Predictions of a model fitted to DFT for real and hypothetical materials (not calculations)

When triclinic NiCa2(PO4)3 (P-1, No. 2) is calculated with ML-r²SCAN+U, the electron effective mass m* is 10.4 m₀. We ran ML-r²SCAN+rVV10 on amorphous silicon boron aluminum yttrium oxide (Si0.53B0.26Al0.11Y0.1O1.765) (remark: a learned potential made the glass) and found that its formation energy per atom (E_form) is -2.96 eV per atom.